Neural-network predictions for known or invented materials (not simulated directly)

Formula, Functional, Remark, E_c(second layer) - E_c(first layer) [eV]
"InAs0.1875P0.8125/InAs, pseudomorphic on InAs(001)", ML-HSE06 + SOC, this method failed a lab check, -0.38
"In0.3125Ga0.6875Sb/Al0.75Ga0.25As0.25Sb0.75, pseudomorphic on GaSb(001)", ML-HSE06 + SOC, this method failed a lab check, 0.46